Rough figures, taken from calculations and perturbed at random

With approximate HSE06, we obtain for In occupying one Hf site immediately neighbouring S on the O sublattice in monoclinic HfO2 (remark: a level of In_Hf–S_O may be missing) a reaction energy gain for In_Hf(-1) + S_O(+2) → In_Hf–S_O(+1) of 1.07 eV. Calculations on the Li_Be-H_i complex in wurtzite BeO (P63mc) with approximate HSE06 yield an equilibrium binding energy at the conduction band's bottom of -0.53 eV. With approximate HSE06, we obtain for a missing C atom paired with a vacant Si site in 3C-SiC (F-43m) (remark: v_Si can rearrange into a lower defect) a stabilization energy of the pair in v_C(+1) + v_Si(-1) → v_C–v_Si(0) of 4.05 eV. With approximate HSE06, we obtain for substitutional P on the Ge site paired with the Ga_Ge substitutional defect at nearest-neighbour distance in germanium a pair binding energy for a Fermi level at the valence band's top of 0.71 eV.